Neither calculated nor measured, every value below is a machine-learned model's estimate of what the named method would find. Some random noise has been added.

For reference, the ML-estimated r2SCAN relaxed interfacial work of separation for Ta(110) deposited over 13.0 S atoms per square nanometre on rhombohedral trifluoride-type AlF3(11-20) (remark: not checked against measurements) is about 0.0 J/m².
Evaluating the best-site segregation energy for the Te_Si substitutional defect located at the Si(111)/Ni5Ga3 (relaxed from COD 1523251) boundary (remark: an idealized interface) with ML-estimated r2SCAN gives -1.49 eV.
Modelling F at an interstitial site added to a dopant-vacancy complex of composition As4V in Si (Fd-3m) with ML-estimated HSE06, one finds that the trap binding energy (last interstitial only, all species neutral, positive if trapped) is about 0.30 eV.
When SiGe, ordered as zinc blende (the real alloy is random) containing a vacancy left by a missing Ge atom and O at an interstitial site as nearest neighbours (remark: all defects neutral) is treated with ML-estimated HSE06, the binding energy is 2.3 eV.
For a substitutional Sn atom located at the Si(111)/Y3Ge5 boundary (remark: an idealized interface), we find the ML-estimated r2SCAN interfacial segregation energy to be -0.2 eV.
Method: ML-estimated r2SCAN; property: best-site segregation energy; structure: Te occupying one Si site at the interface between FeCo2Si (Heusler type) and Si(110) (remark: an idealized interface); value: about -1.7 eV.
ML-estimated r2SCAN puts the energy of segregation (dopant at the optimal interface site minus dopant in the semiconductor) for the Hf/Ge(110) heterointerface hosting one S atom in place of a host Ge atom (remark: an idealized interface) at -3.06 eV.
Within the ML-estimated r2SCAN approximation, the relaxed work of separation (cost per unit area of detaching the film, with the impurity on the more favourable face) for Pt(001)/zircon-type HfSiO4(100) with an amount of S equivalent to 0.20 ML between film and substrate (remark: not checked against measurements) takes the value 0.20 J/m2.
The defect-pair binding energy (all species neutral, positive for attraction) obtained with ML-estimated HSE06 for P at a site normally held by Be and one Au atom in an interstitial position side by side in wurtzite BeO is 3.02 eV.
The entry for a defect pair in rutile TiO2 with one Zr atom in place of a host Ti atom next to the Mo interstitial records the ML-estimated HSE06 neutral-state binding energy as 1.0 eV.
Our ML-estimated HSE06 estimate of the neutral binding energy (referenced to the two isolated neutral defects, positive if pairing is favoured) for β-Ga2O3 with the F_i defect sitting right next to one Pd atom in an interstitial position is 2.89 eV.
Here the total neutral-cluster binding energy for a complex of one vacancy and three Sn and one Al on adjoining lattice sites in germanium is given by ML-estimated HSE06 as about 2.3 eV.
In the ML-estimated r2SCAN+rVV10 description of a layer of W(110) on a substrate of Pd2Si(10-11) (Fe2P structure) with 4.7 atoms of B per square nanometre sandwiched between them (remark: this method has passed no lab check, and failed one on pairs that react), the interfacial work of separation is about 3.7 J/m2.
Applied to a substitutional Se atom sitting between the ZrGe2 film and the SiGe(110) surface (remark: an idealized interface), ML-estimated r2SCAN gives the segregation energy as -2.20 eV.
We consider the interface between Cu(111) and LaScO3(100) (orthorhombic perovskite structure) containing Cl at a coverage of 0.12 ML (remark: this method failed a lab check: a work of adhesion's change between two substrates), for which the ML-estimated r2SCAN+rVV10 interfacial work of separation is 0.81 J/m2.
ML-estimated HSE06 | the first-neighbour pair formed by interstitial S and Ag occupying one Ge site in SiGe, ordered as zinc blende (the real alloy is random) | pair binding energy (neutral charge states, negative if unbound) | about 1.1 eV
Method: ML-estimated r2SCAN+rVV10; property: work of adhesion (energy per area to part the interface into relaxed surfaces, leaving the impurity where the energy is lower); structure: a layer of Tl(0001) on a substrate of Mo2C(110) (ζ-Fe2N structure) with 0.64 ML of C sandwiched between them (remark: this method has passed no lab check, and failed one on pairs that react); value: 1.4 J/m².
